Estimates, from a fitted model

# ML-estimated band gap [electron-volts]; ML-estimated Young's modulus [GPa]; ML-estimated room-temperature thermal conductivity [W/(m K)]
KTeAl3O7 | 4.65 95 2.30
BaCu1.15In0.85P2 (I4/mmm) | 0.88 88 2.13
Cs3Bi0.2Sb1.8Br9 | 2.47 18.1 0.285
GdYCd2Se5 | 1.88 57 0.94
EuFe7O12 | 1.93 199 5.7
CdGaPSe | 2.00 81 7.3
Rb6Zr2S5.9Se0.1O | 3.04 25.7 0.72
EuHO | 1.72 86 3.27
Sc2GeO4 | 3.78 165 3.79
Ga0.06Cu0.94N3 | 3.43 25.0 3.35
In1.26Sb0.74Se2S | 1.45 38.6 0.72
CuCr1.49Sn0.51S4 | 0.77 94 1.48
Sb0.23Bi0.77SeI | 1.35 27.8 0.59
Zr3H9N | 2.68 120 12.9
LiInMoWO8 | 3.57 97 2.47
CsHf0.2W1.8O6 | 3.40 98 1.66
Na2Cd3(SeO3)4 | 4.75 54 1.38
Ba3As2ZnO9 | 4.69 98 1.93
Cs2ZrCl5.9Br0.1 | 4.66 18.3 0.66
MnVFeO5 | 1.38 118 3.18
KSn0.2Ge0.8Br3 | 2.51 16.3 0.393
Cu2.09Zn1.06Ge0.931Sn0.019Se4 | 1.35 75 3.16
CsNb0.95Au0.05WO6 | 3.35 116 1.46
Li2Ga2SnS6 | 3.13 47.7 2.45
BaAg2Ge0.85Si0.15Se3S | 1.73 40.8 0.415
Na1.94PAgPd0.06 | 1.18 40.6 1.36
V0.7Ta1.3O5 | 2.85 134 4.49
LaMn0.99Zn0.01AsO | 1.06 91 4.97
Mo0.95W0.05Se2 (P-6m2) | 1.52 82 27.6
CsNbMoSe6 | 1.27 24.6 1.02
HgI1.94Rh0.06 | 2.15 16.8 0.469
La2Fe2Ag3As3O6 | 1.06 98 1.58